Estimated by a model fitted to DFT

Crystal, Space group, Case, Functional, Result
α-quartz GeO2, "P3121, No. 152", (Mg(Ge) + P(Ge)) complex, surrogate HSE06 hybrid DFT, pair binding energy for Mg(Ge)^2- + P(Ge)^1+ → (Mg(Ge)–P(Ge))^1- (positive means attraction) 1.91 eV
monoclinic ZrO2, P21/c, Ag on Zr's site next to Ba on Zr's site, estimated HSE06 hybrid DFT, pair binding energy for Ag(Zr)^1- + Ba(Zr)^2- → (Ag(Zr)–Ba(Zr))^3- (positive means attraction) 0.94 eV
wurtzite AlN, -, (Sr(Al) + Li(i)) complex, estimated HSE06 hybrid DFT, pair binding energy for Fermi level at the conduction band minimum (positive means attraction) 0.76 eV
zinc-blende SiGe, F-43m, "Zn on Ge's site next to interstitial F, an ordered alloy", ML-HSE06 hybrid DFT, pair binding energy for Zn(Ge)^2- + F(i)^1+ → (Zn(Ge)–F(i))^1- (positive means attraction) 1.08 eV
β-Ga2O3, "C2/m, No. 12", (Si(Ga) + C(i)) complex, ML-predicted HSE06 hybrid DFT, pair binding energy for Si(Ga)^1+ + C(i)^2+ → (Si(Ga)–C(i))^3+ (positive means attraction) -0.57 eV
sphalerite-type CdTe, -, (O(Te) + H(i)) complex, estimated HSE06 hybrid DFT, pair binding energy for neutral defects (positive means attraction) 0.86 eV
alpha-Al2O3, R-3c, Be on Al's site next to interstitial H, estimated HSE06 hybrid DFT, pair binding energy for Fermi level at the conduction band minimum (positive means attraction) -0.3 eV
Ge-I, -, (Ga(Ge) + Ni(i)) complex, ML-estimated HSE06 hybrid DFT, pair binding energy for Ga(Ge)^1- + Ni(i)^0 → (Ga(Ge)–Ni(i))^1- (positive means attraction) 0.11 eV